Learned estimates of DFT results for real and hypothetical materials (not first-principles results):

MgBeZn₂S₄ (space group I4̄2m)
functional: ML-DFT (r2SCAN)
κL (avg., isotopically pure, 300 K, r2SCAN-BTE): 17.9 W m-1 K-1

Sr₂ZnCoS₂Se₂ (space group P3m1), at a temperature of 300 K
functional: ML-DFT (r2SCAN)
isotopically pure lattice thermal conductivity: 3.8 W m-1 K-1

BeTe₃Rh₂SO₁₆ (space group P1̄), at a temperature of 300 K
functional: ML-DFT (r2SCAN)
isotopically pure lattice thermal conductivity: 5.6 W m-1 K-1

Ca₃Al₂N₄ (space group Pnna)
functional: ML-DFT (r2SCAN)
κL (avg., isotopically pure, 300 K, r2SCAN-BTE): 4.4 W m-1 K-1